| Compound | Method | Remark | W_sep [J/m²] |
|---|---|---|---|
| LaGa₂(101̄2) on top of cesium tellurium chloride (110) | ML-r²SCAN+rVV10 | this method failed a lab check | 1.42 |
| lanthanum monosulfide (100) on top of lithium hexafluorozirconate (101̄1) | ML-r²SCAN+rVV10 | this method failed a lab check | 0.57 |
| zinc cyanamide (110) on top of barium magnesium fluoride (010) | ML-r²SCAN+rVV10 | this method failed a lab check | 0.46 |
| tantalum hemicarbide (0001) on top of indium phosphide (110) | ML-r²SCAN+rVV10 | this method failed a lab check | 3.10 |
| platinum(100) on top of chromium monoboride (111) | ML-r²SCAN+rVV10 | this method failed a lab check | 4.88 |
| barium fluoride (110) on top of niobium pentoxide (111) | ML-r²SCAN+rVV10 | this method failed a lab check | 0.70 |
| Pm-3m RbHgF3(110) on P-4m2 AlInP2(112) [zincblende (110)] | ML-r²SCAN+rVV10 | this method failed a lab check | 1.86 |
| AgScO₂(0001) on top of magnesium niobate (110) | ML-r²SCAN+rVV10 | this method failed a lab check | 1.18 |
| Pmmn Cu3Al(021) on Pnma Pt2Ge3(100) | ML-r²SCAN+rVV10 | this method failed a lab check | 2.74 |
| TiGa₃(001) on top of SrAs(101̄0) | ML-r²SCAN+rVV10 | this method failed a lab check | 1.61 |
| AlInAs₂(112) [zincblende (110)] on top of chromium nitride (100) | ML-r²SCAN+rVV10 | this method failed a lab check | 0.90 |
| P63/mmc Mg(0001) on Pm-3m SmRh(100), fit 4 | ML-r²SCAN+rVV10 | this method failed a lab check | 3.01 |
| hexagonal molybdenum disulfide (0001) on top of SiC₂N₄(110) | ML-r²SCAN+rVV10 | this method failed a lab check | 0.12 |
| Pt₆Si₅(001) on top of molybdenum mononitride (101̄1) | ML-r²SCAN+rVV10 | this method failed a lab check | 3.36 |
| lithium fluoride (100) on top of titanium trialuminide (001) | ML-r²SCAN+rVV10 | this method failed a lab check | 0.56 |
| nickel carbide (101̄4) on top of Pt₃Ge₂(100) | ML-r²SCAN+rVV10 | this method failed a lab check | 3.87 |
| Ba₂ZnO₃(001) on top of molybdenum diselenide (0001) | ML-r²SCAN+rVV10 | this method failed a lab check | 0.40 |
| tellurium trioxide (101̄1) on top of BeO₂H₂(001) | ML-r²SCAN+rVV10 | this method failed a lab check | 1.94 |
| antimony selenide (101) on top of strontium molybdate (101) | ML-r²SCAN+rVV10 | this method failed a lab check | 0.29 |
| silver(100) on top of titanium aluminide (110) | ML-r²SCAN+rVV10 | this method failed a lab check | 2.46 |
| argon(111) on top of YNi₂(111) | ML-r²SCAN+rVV10 | this method failed a lab check | 0.33 |
| arsenic telluride (100) on top of Y₃GaO₆(110) | ML-r²SCAN+rVV10 | this method failed a lab check | 0.37 |
| lithium(111) on top of Ni₅Ge₃(100) | ML-r²SCAN+rVV10 | this method failed a lab check | 2.55 |
| P41212 Ti5Si4(100) on P42/m La2Pd2O5(111) | ML-r²SCAN+rVV10 | this method failed a lab check | 3.47 |